Estimates for ideal, clean interfaces

cubic YPt3(110) deposited on tetragonal RuIn3(101) was studied in estimated r²SCAN+rVV10 (remark: this method failed a lab check: work of separation), where its ideal work of separation (W_sep) equals 3.36 J m⁻².
Within estimated r²SCAN+rVV10, rhombohedral LaAlO3(0001) deposited on tetragonal MgF2(101) is found to have an ideal work of separation (W_sep) of 1.28 J m⁻².
Within estimated r²SCAN+rVV10, Pnma NiSi(001) on Fd-3m Si(100) (remark: this method failed a lab check: work of separation) is found to have an ideal work of separation (W_sep) of 2.34 J m⁻².
Within estimated r²SCAN+rVV10, cubic Pd3Sn(110) deposited on cubic Xe(100) (remark: this method failed a lab check: work of separation) is found to have an ideal work of separation (W_sep) of 0.37 J m⁻².
Pm-3m SrTl(110) on P-4m2 AlInP2(112) [zincblende (110)] was studied in estimated r²SCAN+rVV10 (remark: this method failed a lab check: work of separation), where its ideal work of separation (W_sep) equals 1.44 J m⁻².
Within estimated r²SCAN+rVV10, La(001) on ZnO(10−10) (wurtzite structure) (remark: this method failed a lab check: a work of adhesion's change between two substrates) is found to have a separation work of 1.86 J m⁻².
Within estimated r²SCAN+rVV10, cubic HfB12(111) deposited on rhombohedral ZnTiO3(0001) (remark: this method failed a lab check: work of separation) is found to have an ideal work of separation (W_sep) of 1.41 J m⁻².
Within estimated r²SCAN+rVV10, orthorhombic CuTe(001) deposited on cubic SrF2(110) (remark: this method failed a lab check: work of separation) is found to have an ideal work of separation (W_sep) of 0.24 J m⁻².
R-3 CrBr3(0001) on P63mc AlN(0001)A was studied in estimated r²SCAN+rVV10, where its ideal work of separation (W_sep) equals 0.35 J m⁻².
Within estimated r²SCAN+rVV10, monoclinic Pd5B2(201) deposited on orthorhombic SrSn(010) is found to have an ideal work of separation (W_sep) of 2.01 J m⁻².
Within estimated r²SCAN+rVV10, R-3m PdCoO2(01-15) on Pm-3m Fe4N(100) is found to have an ideal work of separation (W_sep) of 4.31 J m⁻².
F-43m ScPtSb(110) on Pa-3 ZnSe2(110) was studied in estimated r²SCAN+rVV10, where its ideal work of separation (W_sep) equals 1.59 J m⁻².